Machine-learning estimates, not calculations

orthorhombic Sr2Nb2O7(010) with a tetragonal Si3Ge(110) [diamond structure (100)] overlayer by estimated r2SCAN+rVV10 → ideal work of separation (W_sep) 0.76 J/m^2
hexagonal VB2(10-12) with a cubic AuZn(110) overlayer by estimated r2SCAN+rVV10 → ideal work of separation (W_sep) 2.86 J/m^2
I4/mcm V5Si3(100) on I4/m Nb4N5(001) by estimated r2SCAN+rVV10 → ideal work of separation (W_sep) 3.49 J/m^2
tetragonal AgAuF4(100) with a cubic Ge(100) overlayer by estimated r2SCAN+rVV10 → ideal work of separation (W_sep) 2.28 J/m^2